Machine-learning estimates, not calculations

With surrogate HSE06, we obtain for the O_Te-F_i complex in sphalerite ZnTe a binding energy for O_Te(0) + F_i(+1) → O_Te–F_i(+1) of 0.53 eV.
With ML-estimated HSE06, we obtain for Li on the Al sublattice with substitutional La on the Al site as its nearest neighbour in alpha-Al2O3 in R-3c a binding energy (attraction positive) for La_Al(0) + Li_Al(0) → La_Al–Li_Al(0) of 1.46 eV.
With estimated HSE06, we obtain for the Nb_Si-Be_i complex in low quartz (SiO2) a binding energy (positive if they attract) (Nb_Si(+1) + Be_i(+2) → Nb_Si–Be_i(+3)) of -1.42 eV.
Calculations on Sn on Hf's site next to a vacancy of O in ferroelectric orthorhombic HfO2 with ML-estimated HSE06 yield an equilibrium binding energy at the host's own trapped hole's level of 0.47 eV.
With estimated r2SCAN, we obtain for the +3 state of Br on interstitial sites in rhombohedral YOF an energy barrier for diffusion (excluding formation) of 1.73 eV.
Calculations on substitutional Ge on the Zn sublattice paired with Ni at a Zn site in wurtzite ZnO with surrogate HSE06 (remark: shallow levels aren't counted) yield a transition level above valence band (+2/+1) of 2.22 eV.
With ML-estimated HSE06, we obtain for a nearest-neighbor pair of an extra, interstitial iron atom and phosphorus at a germanium site in alpha-quartz GeO2 in P3121 (remark: shallow levels aren't counted) a thermodynamic +1/-1 level above the valence band of 4.94 eV.
With ML-predicted HSE06, we obtain for a complex of In substituting for Al and Na on the Al site in wurtzite AlN (remark: shallow levels aren't counted) a +1/0 charge-state transition energy above the VBM of 0.43 eV.
Calculations on the La_Be-Ti_Be pair in wurtzite BeO in P63mc with ML-predicted HSE06 (remark: shallow levels aren't counted) yield a location of ε(+3/+2) above the valence band edge of 3.32 eV.
Calculations on Li substituting for In paired with Mg occupying one In site at nearest-neighbour distance in In0.5Ga0.5As, with In and Ga in alternate (001) planes (the real alloy is mostly random) with surrogate HSE06 yield a binding energy (positive if they attract) (Li_In(0) + Mg_In(-1) + h⁺ → Li_In–Mg_In(0)) of 0.12 eV.
With ML-predicted HSE06, we obtain for F on C's site next to F on Si's site in 3C-SiC (remark: shallow levels aren't counted) a thermodynamic charge transition level (+2/+1) from the valence band of 1.46 eV.
Calculations on one Y atom in place of a host Ti atom as a nearest neighbour of one S atom in place of a host O atom in anatase (TiO2) with ML-predicted HSE06 (remark: shallow levels aren't counted) yield a E(+7/+5) − E_VBM of 1.29 eV.